crystal	space group	case	theory	remark	result
Zr$_3$Mo$_2$B$_3$C	P6$_3$/mcm, #193	-	ML-r²SCAN+rVV10	-	elastic modulus (E) 394 GPa
GaCo$_3$	P6$_3$/mmc, #194	-	ML-DFT (r2SCAN)	-	unscreened Drude ħω_p 5.69 eV
Np(N$_2$S$_6$)$_2$	I4$_1$/a, #88	-	ML-r²SCAN shifted to the HSE06 gap	-	refractive index for 589 nm light polarised parallel to the c-axis 2.61
Nb3Ru	Pm	-	ML-DFT (r2SCAN)	-	lattice vibrational free energy at 50 K 31.7 meV per atom
Ge$_3$AsBi$_6$	P2$_1$/m, #11	-	ML-r²SCAN+rVV10	-	predicted band-gap energy (incl. SOC) 0.00 eV
NaPaSb$_2$	R$\bar{3}$m, #166	-	ML-r²SCAN+rVV10	-	volume per atom 30.8 Å³/atom
Y$_2$Al$_6$GePb$_3$O$_{20}$	P3, #143	-	ML-DFT (r2SCAN)	-	mass per unit volume 6.40 g/cm³
Ag$_2$HgGeTe$_2$S$_2$	C2, #5	fluorine at the sulfur position (F$_\text{S}$), defect formation energy minimized over growth conditions	ML-r²SCAN+rVV10 with HSE06 band edges	further charges may be stable	formation energy E$_f$ of the defect with charge -1 for a Fermi level at the top of the valence band 1.88 eV
Y$_2$In$_4$O$_9$	P$\bar{3}$c1, #165	-	ML-DFT (r2SCAN)	-	C44 59.0 GPa
RbHgTe$_5$	Cm, #8	-	ML-hybrid DFT (HSE06)	-	predicted spin-orbit-corrected direct band-gap energy 0.73 eV
AcYTl6F12	Pm	-	ML-DFT (r2SCAN)	-	r²SCAN energy gap without spin-orbit interaction 3.70 eV
RuMn$_2$Al$_8$	P4$_2$nm, #102	-	ML-DFT (r2SCAN)	-	imaginary dielectric function ε$_2$ (interband only) at 1 eV 25.3